Estimates, from a fitted model

Columns: ML-estimated thermal conductivity [W/(m K)]; ML-estimated incompressibility [GPa]; ML-estimated atomic volume [Å³]
Cd₀.₄₅Ca₀.₅₅O (space group P6₃mc, no. 186), 4.80 120 13.34
Na(MnP)₂, 4.35 47 17.43
NaGaS₂, 3.50 36 22.3
OSbSe2Tm, 1.50 62 21.8
Cu₀.₉₄Fe₀.₀₆O, 4.77 130 10.57
Mg2Ge0.51Si0.49 (space group Fm-3m), 4.00 54 21.5
GdCoCl, 2.98 49 21.1
Ni₂PSi, 22.1 170 12.10
Y₄Ni₃F, 11.8 80 19.73
S₇Cl₂, 1.88 9 26.3
InSbSe3 (space group Pnma), 0.71 34 26.5
Fe₃Si₂F₆, 2.74 66 12.87
Ce3GdBe13Si6Ru6, 6.2 140 13.69
Gd0.97Sc0.03VO4, 7.9 130 13.67
YAsPd, 2.38 110 19.29
Cr₀.₀₂₆₈Rh₀.₆₄₃₂Se₂, 2.73 90 19.62
K₂Rb₂GeO₄, 1.02 37 19.68
Zr₀.₇₇Ru₀.₂₃CoSb, 4.32 140 17.60
In₂SeS₂, 1.70 34 25.8
Ca3NiO4, 7.4 120 12.53
ZrPdN, 14.2 200 13.27
K2Sn3Sb4O12 (space group Aea2), 1.71 46 16.85
Cu₃NbS₃.₅Se₀.₅, 2.84 45 20.4
BaAl2S4, 1.95 38 25.1